{"compound": "Al₄BaSe₇", "space_group": "Pmn2₁", "method": "ML-DFT-r2SCAN", "energy offset of the second conduction band from the first [eV]": 0.08}
{"compound": "Ir₆Co₁₃Zn₃Pr₂", "space_group": "I4/mmm", "method": "ML-DFT-r2SCAN", "ħω of the lowest plasmon [eV]": 16.1}